Surrogate-model predictions

[surrogate r2SCAN+rVV10] cubic ScNiBi (110) with a cubic SrPd2 (110) overlayer (remark: this method failed a lab check: work of separation): work of separation = 2.22 J/m²
[surrogate r2SCAN+rVV10] HfO2 (010) (Pbca) with a cubic Bi2Ru2O7 (100) overlayer (remark: this method failed a lab check: work of separation): work of separation = 1.76 J/m²
[surrogate r2SCAN+rVV10] Cr (110) on TaB (111) (remark: this method has passed no lab check, and failed one on pairs that react): work of separation = 4.42 J/m²
[surrogate r2SCAN+rVV10] rhombohedral AlF3 (01-12) with a cubic BeS (110) overlayer: work of separation = 0.87 J/m²